Calculated results with some random noise added

approximate HSE06 run on cubic diamond (C), Mg_C-Si_C pair finished: binding energy of the 0 complex = 2.66 eV
approximate HSE06 run on hexagonal La2O3, La vacancy beside Ge in place of one La atom (remark: some electrons of Ge_La–v_La(-6) may be the host's own; Ge_La–v_La(-6) may not be converged; Ge_La–v_La can rearrange into a lower defect; the host may rearrange around Ge_La–v_La(-6)) finished: binding energy (positive if they attract) (Ge_La(-3) + v_La(-3) → Ge_La–v_La(-6)) = -0.92 eV
approximate HSE06 run on 4H-SiC (P63mc), Mg_Si substitution next to a silicon atom occupying a carbon site finished: energy released by the reaction Mg_Si(-2) + Si_C(0) → Mg_Si–Si_C(-2) = -0.49 eV
approximate HSE06 run on crystalline InGaZnO4, with Ga and Zn ordered in rows, N at an O site beside a Li_Zn substitution finished: binding energy, neutral complex from neutral partners = 0.19 eV
approximate HSE06 run on polar orthorhombic HfO2, carbon on the oxygen site next to strontium substituting for hafnium finished: pair binding energy at total charge -4 = -1.73 eV
approximate HSE06 run on HfZrO4 (Pc), La occupying one Hf site as a nearest neighbour of Ga at a site normally held by Hf, an ordered alloy (remark: the host may rearrange around Ga_Hf–La_Hf(0)) finished: charge-conserving binding energy for Ga_Hf(0) + La_Hf(0) → Ga_Hf–La_Hf(0) = 1.57 eV
approximate HSE06 run on β-Ga2O3, S_O substitutional defect and a single Si atom replacing Ga side by side (remark: S_O–Si_Ga(+5) has rearranged away from the named sites; S_O–Si_Ga(+5) may not be converged; the host may rearrange around S_O–Si_Ga(+5); S_O(+4) may not be converged; the host may rearrange around S_O(+4)) finished: binding energy (positive if they attract) (S_O(+4) + Si_Ga(+1) → S_O–Si_Ga(+5)) = -1.48 eV
approximate HSE06 run on wurtzite AlN (P63mc), O_N substitutional defect paired with Ti occupying one Al site at nearest-neighbour distance finished: binding energy (Fermi level at mid-gap) = -0.59 eV